Estimated by a model fitted to DFT

Ti2AlN(0001) (P63/mmc) on K2PtS2(011) (Immm); estimated r2SCAN+rVV10 (remark: this method failed a lab check: work of separation); work of interfacial separation 1.8 J/m^2
Ga2O3(0001) (R-3c) on Ge2ON2(100) (Cmc21); estimated r2SCAN+rVV10; work of interfacial separation 1.1 J/m^2
Rh(111) on Mo2N(001) (anti-anatase structure); estimated r2SCAN+rVV10 (remark: this method has passed no lab check, and failed one on pairs that react); work of separation (WoS) 4.1 J/m^2
AlP(111)A (F-43m) on SbI3(0001) (R-3); estimated r2SCAN+rVV10; work of interfacial separation 0.6 J/m^2
HoMg(110) (Pm-3m) on LaPd3(111) (Pm-3m); estimated r2SCAN+rVV10; work of interfacial separation 2.5 J/m^2
Hf2S(0001) (P63/mmc) on Ta2N(0001) (P-31m); estimated r2SCAN+rVV10; work of interfacial separation 4.7 J/m^2
V2GaC(0001) (P63/mmc) on RuSb2(010) (Pnnm); estimated r2SCAN+rVV10 (remark: this method failed a lab check: work of separation); work of interfacial separation 3 J/m^2
Ru(10-10) (P63/mmc) on TbHg(110) (Pm-3m); estimated r2SCAN+rVV10; work of interfacial separation 3.7 J/m^2